Estimates, from a fitted model

Columns: ML-estimated volume per atom [Å³]; ML-estimated highest Raman-active frequency [cm⁻¹]; ML-estimated Debye temperature [kelvin]; ML-estimated incompressibility [GPa]; ML-estimated melting point [kelvin]
RbTe3Cl9 30.0 334 147 14 520
B2AgI5S 31.6 854 112 13 510
TiLi2H4Ge4O13 11.06 1785 463 54 950
RbCaBr3 (space group P6_3mc, hexagonal) 35.2 212 157 17 940
Ce6P17Mg6 21.0 425 361 74 1500
Cd4Bi3 28.8 133 120 39 500
YCo3C 12.40 553 427 160 1600
CoCu(SO3)2 12.16 1112 365 58 870
EuMnGe 22.7 226 252 49 1400
Sr2InGaCu2O7 12.92 679 407 110 1700
La0.9Dy0.1Os2 19.27 267 187 170 2000
K7Nd10YAg4S22 25.5 290 256 50 1500
RbAsH2SeO3 16.71 2149 212 20 580
PbS3As 23.8 401 188 31 830
PrHBr 22.2 850 223 34 1200
Sm4Cu3AgO12 (space group Im-3) 12.25 622 399 150 1600